Q: What does ML-HSE06 give for trigonal Ra3CaSn2O9 (#164)?
A: The predicted band gap Eg is 0.00 eV.

Task: estimate the ML-GW (G0W0@r2SCAN) result for monoclinic LaTe3 (#11).
Answer: predicted band gap Eg 0.69 eV

Q: What does ML-HSE06 give for rhombohedral Cd2Rh3O8 (#166)?
A: The predicted band gap Eg is 0.08 eV.

Task: estimate the ML-HSE06 result for monoclinic Na2Cr2NpS6 (#12).
Answer: predicted band gap Eg 2.23 eV

Q: What does ML-GW (G0W0@r2SCAN) give for orthorhombic La15TcO16Se4S8 (#25)?
A: The predicted band gap Eg is 2.30 eV.

Q: What does ML-HSE06 give for tetragonal GeNbO4 (#109)?
A: The predicted band gap Eg is 1.52 eV.

Q: What does ML-HSE06 give for trigonal LaGaIrO6 (#163)?
A: The predicted band gap Eg is 1.79 eV.

Task: estimate the ML-HSE06 result for monoclinic K2MnIn2O6 (#12).
Answer: predicted band gap Eg 3.83 eV

Q: What does ML-HSE06 give for tetragonal Sr4Ca4Hf3Cu (#115)?
A: The predicted band gap Eg is 0.00 eV.

Q: What does ML-HSE06 give for orthorhombic CdIn2SnP4 (#22)?
A: The predicted band gap Eg is 1.22 eV.

Q: What does ML-GW (G0W0@r2SCAN) give for orthorhombic MgAlPO (#62)?
A: The predicted band gap Eg is 3.57 eV.

Task: estimate the ML-HSE06 result for cubic MgSeO4·3H2O (#198).
Answer: predicted band gap Eg 6.36 eV

Q: What does ML-HSE06 give for CaMgSi (P4/nmm)?
A: The predicted band gap Eg is 0.23 eV.

Q: What does ML-HSE06 give for orthorhombic CsCr(SeO4)2 (#55)?
A: The predicted band gap Eg is 4.60 eV.

Q: What does ML-HSE06 give for hexagonal CaTa3NbO11 (#182)?
A: The predicted band gap Eg is 4.77 eV.

Task: estimate the ML-HSE06 result for LiCuH3 (Pbcn).
Answer: predicted band gap Eg 0.87 eV